| formula | symmetry | method | remark | top optical phonon [cm⁻¹] |
|---|---|---|---|---|
| monoclinic Ta6Sb3Os4Ru3Rh2 | C2/c | ML-DFT-r2SCAN | without LO-TO splitting | 244 |
| monoclinic LiNdGeTe4 | P2_1 | ML-r2SCAN+rVV10 | without LO-TO splitting | 295 |
| triclinic La4Sm2Gd3As3O18 | P-1 | ML-r2SCAN+U | without LO-TO splitting | 711 |
| cubic Ba3Pu4O12 | Im-3 | ML-r2SCAN+U | without LO-TO splitting | 645 |